| crystal | space group | case | theory | valence band maximum below the vacuum level [eV] |
|---|---|---|---|---|
| (103)-oriented tetragonal Sr2SbH surface | P4/nmm, No. 129 | - | ML-r2SCAN meta-GGA | 3.3 |
| Ba6CaSi2Ru3O10 | R32 | (01-12) surface | ML-r2SCAN meta-GGA | 1.9 |
| (010)-oriented orthorhombic KYHgSe3 surface | Cmcm, No. 63 | - | ML-r²SCAN+rVV10 | 3.6 |
| Na4CdTe3 | P3m1 | (0001) surface | ML-r²SCAN+rVV10 | 3.8 |
| (11-20)-oriented rhombohedral ZnRhGaO4 surface | R3m, No. 160 | - | ML-r2SCAN meta-GGA | 5.2 |
| (11-20)-oriented rhombohedral In3MoO6 surface | R-3, No. 148 | - | ML-r²SCAN+U | 4.9 |
| Bi23AlGe2O40 | P1 | (010) surface | ML-r2SCAN meta-GGA | 5.3 |
| (111)-oriented orthorhombic RbAgAc2F8 surface | Pmmm, No. 47 | - | ML-r²SCAN+rVV10 | 5.7 |
| LiZnGeSi2N5 | P21 | (10-1) surface | ML-r2SCAN meta-GGA | 5.2 |
| (0001)-oriented trigonal La4Ti3O12 surface | P31c, No. 159 | - | ML-r2SCAN meta-GGA | 5.5 |
| LiGd2HfO7 | P23 | (210) surface | ML-r2SCAN meta-GGA | 5.7 |
| (001)-oriented monoclinic LiPbCl3 surface | P2_1/m, No. 11 | - | ML-r²SCAN+rVV10 | 7.3 |
| NaBaAgSiTe4 | I-4 | (100) surface | ML-r2SCAN meta-GGA | 5.2 |
| SrBi4Ti4O15 | Cmc21 | (110) surface | ML-r2SCAN meta-GGA | 6.2 |
| (-114)-oriented triclinic Ge4Te3Se4 surface | P-1, No. 2 | - | ML-r²SCAN+rVV10 | 5.3 |
| (100)-oriented monoclinic CdMnSiO5 surface | C2/c, No. 15 | - | ML-DFT (PBEsol) | 6.7 |